Estimated by a model fitted to DFT

Cmce Ga(100) on I4/mmm NbPd3(101) | surrogate r²SCAN+rVV10 | work of separation per unit area: 3.5 J/m²
K(110)/SrO(001) interface | surrogate r²SCAN+rVV10 (remark: this method failed a lab check: a work of adhesion's change between two substrates) | interface separation energy: 0.3 J/m²
cubic NdCd(100) deposited on orthorhombic CoB(210) | surrogate r²SCAN+rVV10 | work of separation per unit area: 3.7 J/m²
tetragonal NbGa₃(001) deposited on hexagonal Zr(101̄0) | surrogate r²SCAN+rVV10 | work of separation per unit area: 3.5 J/m²